Surrogate-model predictions

formula  space group  system  method  result
wurtzite BeO  P63mc  Br on O's site next to Sc on Be's site  ML-predicted HSE06  Eb (energy released on pairing) for Br_O (q = -1) + Sc_Be (q = -1) → (Br_O-Sc_Be) (q = -2) 1.38 eV
beta-silicon carbide  -  iron–fluorine complex (Fe_Si–F_i)  estimated HSE06  Eb (energy released on pairing) for Fe_Si (q = 0) + F_i (q = -1) → (Fe_Si-F_i) (q = -1) 0.51 eV
alpha-aluminum oxide  -  gallium–tellurium complex (Ga_Al–Te_O)  surrogate HSE06  Eb (energy released on pairing) for Ga_Al (q = 0) + Te_O (q = +4) → (Ga_Al-Te_O) (q = +4) 0.59 eV
diamond cubic silicon  -  manganese–nickel complex (Mn_Si–Ni_i)  ML-HSE06  Eb (energy released on pairing) for Mn_Si (q = +1) + Ni_i (q = 0) → (Mn_Si-Ni_i) (q = +1) 0.29 eV
HfSiO4  I41/amd  Si on Hf's site next to Zn on Hf's site  ML-predicted HSE06  Eb (energy released on pairing) for Si_Hf (q = 0) + Zn_Hf (q = -2) → (Si_Hf-Zn_Hf) (q = -2) 0.39 eV
zinc-blende Si0.5Ge0.5  -  vacancy–copper complex (V_Ge–Cu_i), ordered alloy phase  surrogate HSE06  Eb (energy released on pairing) for Fermi energy at the conduction band edge 2.14 eV
alpha-quartz SiO2  P3221  B on Si's site next to Nb on Si's site  surrogate HSE06  Eb (energy released on pairing) for B_Si (q = -1) + Nb_Si (q = +1) → (B_Si-Nb_Si) (q = 0) 1.52 eV
ZrSiO4  I41/amd  C on Zr's site next to Nb on Zr's site  ML-HSE06  Eb (energy released on pairing) for neutral defects 0.33 eV